Crystal & Method & Grain boundary segregation free energy [eV] \\
\hline
molybdenum in aluminum at 450 K & ML-r2SCAN meta-GGA & -0.36 \\
Hg in Ag at 400 K & ML-r2SCAN meta-GGA & -0.15 \\
mercury in tantalum at 750 K & ML-r2SCAN meta-GGA & -0.48 \\
ruthenium in nickel at 600 K & ML-r2SCAN meta-GGA & -0.23 \\
Tc in hcp Co at 700 K & ML-r2SCAN meta-GGA & -0.22 \\
Ni in Ta at 600 K & ML-r2SCAN meta-GGA & -1.31 \\
iridium in aluminum at 650 K & ML-r2SCAN meta-GGA & -0.63 \\
Sr in Pt at 800 K & ML-r2SCAN meta-GGA & -1.46 \\
indium in nickel at 400 K & ML-r2SCAN meta-GGA & -0.74 \\
boron in ruthenium at 700 K & ML-r2SCAN meta-GGA & -1.63 \\
scandium in copper at 450 K & ML-r2SCAN meta-GGA & -0.86 \\
tellurium in copper at 800 K & ML-r2SCAN meta-GGA & -0.92 \\
cadmium in titanium at 750 K & ML-r2SCAN meta-GGA & -0.26 \\
magnesium in tantalum at 650 K & ML-r2SCAN meta-GGA & -0.64 \\
Na in Au at 600 K & ML-r2SCAN meta-GGA & -0.24 \\
Li in Au at 700 K & ML-r2SCAN meta-GGA & -0.08 \\
tantalum in rhodium at 700 K & ML-r2SCAN meta-GGA & -0.18 \\
chromium in molybdenum at 900 K & ML-r2SCAN meta-GGA & -0.37 \\
antimony in nickel at 800 K & ML-r2SCAN meta-GGA & -0.72 \\
Se in Co at 600 K & ML-r2SCAN meta-GGA & -0.79 \\
lithium in aluminum at 800 K & ML-r2SCAN meta-GGA & -0.21 \\
gallium in aluminum at 550 K & ML-r2SCAN meta-GGA & -0.23 \\
Cl in Co at 450 K & ML-r2SCAN meta-GGA & -1.26 \\
germanium in copper at 800 K & ML-r2SCAN meta-GGA & -0.38 \\
N in hcp Co at 550 K & ML-r2SCAN meta-GGA & -0.53 \\
Be in Cu at 700 K & ML-r2SCAN meta-GGA & -0.40 \\
manganese in copper at 850 K & ML-r2SCAN meta-GGA & -0.23 \\
manganese in silver at 400 K & ML-r2SCAN meta-GGA & -0.02 \\
O in hcp Co at 500 K & ML-r2SCAN meta-GGA & -0.91 \\
gallium in copper at 500 K & ML-r2SCAN meta-GGA & -0.23 \\
mercury in tantalum at 500 K & ML-r2SCAN meta-GGA & -0.51 \\
palladium in molybdenum at 650 K & ML-r2SCAN meta-GGA & -1.16 \\